Estimated by a model fitted to DFT

Crystal	Theory	Separation work [J m⁻²]
cubic PdCu$_{3}$(110)/orthorhombic CuSe$_{2}$(001)	ML-predicted r²SCAN+rVV10	2.12
cubic Rb$_{2}$Se(110)/α-CaF$_{2}$(110)	ML-predicted r²SCAN+rVV10	0.66